formula; symmetry; theory; remark; result
a-Sr14Ta12.9Si9O64.2; -; ML-r2SCAN; a learned potential made the glass; formation energy -3.13 eV/atom
amorphous germanium-tellurium-selenium (17 at.% Ge, 53 at.% Te and 30 at.% Se); -; ML-r2SCAN+rVV10; a learned potential made the glass; Young's modulus 17.0 GPa
amorphous Ni38Si33Al16B13 oxynitride with 20% N; -; ML-r2SCAN; a learned potential made the glass; static dielectric constant 7.6
BiRhSe (1 0 0) surface; P2_13; ML-r2SCAN+rVV10; -; ionization potential 4.74 eV